Surrogate-model predictions

| Formula | Theory | Remark | Work of separation [J/m²] |
|---|---|---|---|
| YB4(100) (P4/mbm)/PtIn2(111) (Fm-3m) interface | ML-predicted r2SCAN+rVV10 | - | 2.1 |
| W(110) (Pm-3n)/V6Si5(010) (Ibam) interface | ML-predicted r2SCAN+rVV10 | - | 5.8 |
| P63/mmc Ta2AlC(0001) on Pm-3m AuZn(110) | ML-predicted r2SCAN+rVV10 | - | 4 |
| P6/mmm ThNi2(0001) on I4/mcm Hf2Ge(112) | ML-predicted r2SCAN+rVV10 | - | 4.6 |
| Cmcm Nb2B3(010) on I41md NbP(101) | ML-predicted r2SCAN+rVV10 | - | 4 |
| Mo5Si3(110) (I4/mcm)/FePt(101) (P4/mmm) interface | ML-predicted r2SCAN+rVV10 | - | 4.2 |
| film of Ru(0001) on rhombohedral MoB2-structured MoB2(01−12) | ML-predicted r2SCAN+rVV10 | this method has passed no lab check, and failed one on pairs that react | 4.3 |
| ZnPtF6(01-12) (R-3)/Ba2PbO4(110) (I4/mmm) interface | ML-predicted r2SCAN+rVV10 | - | 1.1 |
| CoSi(100) (P2_13)/IrGe4(10-11) (P3_121) interface | ML-predicted r2SCAN+rVV10 | - | 2.4 |
| I4/mcm Ta5Si3(101) on Pm-3m TiRe(110) | ML-predicted r2SCAN+rVV10 | - | 4.8 |
| Ti8C5(01-12) (R-3m)/Mo(100) (Im-3m) interface | ML-predicted r2SCAN+rVV10 | - | 5.7 |
| MoSi2(110) (I4/mmm)/GaAs(110) (F-43m) interface | ML-predicted r2SCAN+rVV10 | this method failed a lab check: work of separation | 1.4 |